Ca8N4S (F-43m)
functional: ML-r²SCAN
remark: without LO-TO splitting
highest-frequency Γ mode without LO–TO splitting: 478 cm^-1

Y2FeAlO6 (P21/c)
functional: ML-r2SCAN+U
remark: without LO-TO splitting
highest-frequency Γ mode without LO–TO splitting: 697 cm^-1

CsMo2Br3Cl3O2 (P4mm)
functional: ML-r2SCAN+U+rVV10
remark: without LO-TO splitting
highest-frequency Γ mode without LO–TO splitting: 782 cm^-1

SiSeO3 (P-1)
functional: ML-r²SCAN
remark: without LO-TO splitting
highest-frequency Γ mode without LO–TO splitting: 1100 cm^-1

K2MgZr5Se14S2 (P-1)
functional: ML-HSEsol
remark: without LO-TO splitting
highest-frequency Γ mode without LO–TO splitting: 392 cm^-1

Na4TeI2 (I4/mmm)
functional: ML-r2SCAN+rVV10
remark: without LO-TO splitting
highest-frequency Γ mode without LO–TO splitting: 201 cm^-1

Sr2YCu3O6 (P4/mmm)
functional: ML-PBEsol+U
remark: without LO-TO splitting
highest-frequency Γ mode without LO–TO splitting: 641 cm^-1

calcium carbonate (R3m)
functional: ML-r²SCAN
remark: without LO-TO splitting
highest-frequency Γ mode without LO–TO splitting: 1462 cm^-1